| Compound | Functional | Remark | Formation energy E_f [eV/atom] |
|---|---|---|---|
| a-Hf20W6C74 (ρ = 2.049 g/cm³) | ML-r2SCAN+rVV10 | a learned potential made the glass | 0.11 |